Learned estimates of DFT results for real and hypothetical materials (not calculations).

[ML-DFT-HSE06] monoclinic Mg3Al2Sn2 intermetallic (C2/m, no. 12): estimated bandgap energy = 0.00 eV
[ML-DFT-r2SCAN] amorphous Ge28S24Se48 (remark: a learned potential made the glass): static dielectric constant ε0 = 6.84
[ML-r²SCAN with HSE06 band edges] GaN(0001) contacted by Ca (remark: this method failed a lab check): n-type barrier height = 0.73 eV
[ML-DFT-r2SCAN] amorphous Sc43La36Sr21 oxide (remark: a learned potential made the glass): static dielectric constant ε0 = 20.7
[an ML model of a learned potential] amorphous As15Ge3Se44Te38: specific mass = 4.87 g/cm3
[ML-DFT-r2SCAN] Lu/a-HfO2 gate stack, with 2 O/nm² at the interface (remark: a learned potential made the glass; this method failed a lab check): effective gate work function φm,eff = 3.36 eV
[ML-HSE06 with spin–orbit coupling] InAs/In0.1875Al0.25Ga0.5625As0.3125Sb0.6875 on Al0.4375Ga0.5625P(001) (remark: this method failed a lab check): Ec(In0.1875Al0.25Ga0.5625As0.3125Sb0.6875) - Ec(InAs) = 0.57 eV
[ML-DFT-r2SCAN] orthorhombic BaMg4Al intermetallic (Pmma, no. 51): room-temperature resistivity = 42.7 micro-ohm cm
[ML-DFT-HSE06] tetragonal barium copper oxide Ba4Cu3O7 (P42/mmc, no. 131): electron band mass = 1.06 m_0
[ML-DFT-HSE06] trigonal NaTlSO4 (P31c, no. 159): estimated bandgap energy = 5.69 eV
[ML-DFT-r2SCAN] Ni2ZnSi (P4/mmm) (remark: without LO-TO splitting): highest optical phonon frequency at Γ = 328 1/cm
[ML-r²SCAN+U] monoclinic BiV2O2(AsO4)2 (C2, no. 5): mh* = 9.0 m_0